ML-r2SCAN+rVV10 gives the ZnWO₄ (010)/Ag (111) interface (remark: this method failed a lab check) a work of separation of 0.65 J/m².
ML-r2SCAN+rVV10 gives CuAu(101) on B-ended MgB2(0001) (aluminium diboride structure) (remark: this method failed a lab check) a work of separation of 3.22 J/m².
ML-r2SCAN+rVV10 gives the CuAlO₂ (01−12)/In (101) interface (remark: this method failed a lab check) a work of separation of 0.68 J/m².
ML-r2SCAN+rVV10 predicts that Ru(0001) on Zr-ended ZrB2(0001) (aluminium diboride structure) (remark: this method failed a lab check) has a work of separation of 5.42 J/m².
ML-r2SCAN+rVV10 gives Ag(111) on S-ended Ti2SC(0001) (211 MAX structure) (remark: this method failed a lab check) a work of separation of 1.49 J/m².
ML-r2SCAN+rVV10 predicts that the Ti₂N (110)/Co (0001) interface (remark: this method failed a lab check) has a work of separation of 3.60 J/m².
ML-r2SCAN+rVV10 gives TiN(001) on B-ended HfB2(0001) (aluminium diboride structure) (remark: this method failed a lab check) a work of separation of 2.95 J/m².
ML-r2SCAN+rVV10 predicts that Mg(0001) on TaN(001) (rock salt structure) (remark: this method failed a lab check) has a work of separation of 1.56 J/m².
ML-r2SCAN+rVV10 gives Sb(0001) on N-ended Ti3AlN(111) (antiperovskite structure) (remark: this method failed a lab check) a work of separation of 1.03 J/m².
ML-r2SCAN+rVV10 gives the NbSi₂ (0001)/Rh (001) interface (remark: this method failed a lab check) a work of separation of 5.62 J/m².
ML-r2SCAN+rVV10 gives Ni(111) on VB(111) (CrB structure) (remark: this method failed a lab check) a work of separation of 4.89 J/m².
ML-r2SCAN+rVV10 gives the TaN-ended Ta₂N (10−11)/Pd (111) interface (remark: this method failed a lab check) a work of separation of 3.52 J/m².
ML-r2SCAN+rVV10 predicts that the Mo-ended SrMoO₃ (001)/Ag (111) interface (remark: this method failed a lab check) has a work of separation of 1.26 J/m².
ML-r2SCAN+rVV10 predicts that Cu(001) on Ta3N5(110) (pseudobrookite structure) (remark: this method failed a lab check) has a work of separation of 1.62 J/m².
ML-r2SCAN+rVV10 predicts that the Pd-ended PdCoO₂ (0001)/RuAl (110) interface (remark: this method failed a lab check) has a work of separation of 4.90 J/m².
ML-r2SCAN+rVV10 gives Ru(0001) on TaN-ended Ta2N(−12−11) (ε-Fe2N structure) (remark: this method failed a lab check) a work of separation of 4.96 J/m².
ML-r2SCAN+rVV10 predicts that Rh(111) on Ta2C(01−12) (anti-CdI2 structure) (remark: this method failed a lab check) has a work of separation of 4.76 J/m².
ML-r2SCAN+rVV10 gives the CoSi (110)/Au (111) interface (remark: this method failed a lab check) a work of separation of 2.36 J/m².
ML-r2SCAN+rVV10 gives the BaSO₄ (001)/Cr (110) interface (remark: this method failed a lab check) a work of separation of 0.65 J/m².
ML-r2SCAN+rVV10 gives the N-ended MoN (11−20)/Ga (010) interface (remark: this method failed a lab check) a work of separation of 1.31 J/m².
ML-r2SCAN+rVV10 predicts that the Y₂Si₂O₇ (110)/Al₃Sc (111) interface (remark: this method failed a lab check) has a work of separation of 0.95 J/m².
ML-r2SCAN+rVV10 predicts that the WC-ended W₂C (110)/Fe (110) interface (remark: this method failed a lab check) has a work of separation of 4.54 J/m².
ML-r2SCAN+rVV10 predicts that the TiSi (110)/Cu (111) interface (remark: this method failed a lab check) has a work of separation of 2.86 J/m².
ML-r2SCAN+rVV10 gives the YAlO₃ (001)/Ru (0001) interface (remark: this method failed a lab check) a work of separation of 1.72 J/m².
ML-r2SCAN+rVV10 gives Pb(111) on CoO-ended PtCoO2(01−11) (delafossite structure) (remark: this method failed a lab check) a work of separation of 1.64 J/m².
ML-r2SCAN+rVV10 gives Ru(0001) on LaGaO3(010) (orthorhombic perovskite structure) (remark: this method failed a lab check) a work of separation of 2.43 J/m².
ML-r2SCAN+rVV10 gives Fe(110) on TaN(110) (rock salt structure) (remark: this method failed a lab check) a work of separation of 4.23 J/m².
ML-r2SCAN+rVV10 predicts that Ag(001) on Ti-ended Ti2SnC(0001) (211 MAX structure) (remark: this method failed a lab check) has a work of separation of 3.27 J/m².
ML-r2SCAN+rVV10 predicts that the MgSiN₂ (010)/Pt (111) interface (remark: this method failed a lab check) has a work of separation of 2.20 J/m².
ML-r2SCAN+rVV10 gives the Li-ended LiAlO₂ (101)/Hf (0001) interface (remark: this method failed a lab check) a work of separation of 1.40 J/m².
ML-r2SCAN+rVV10 predicts that the Mo₅Si₃ (101)/Nb (110) interface (remark: this method failed a lab check) has a work of separation of 4.61 J/m².
ML-r2SCAN+rVV10 predicts that the Pd₂Si (0001)/NiAl (110) interface (remark: this method failed a lab check) has a work of separation of 2.87 J/m².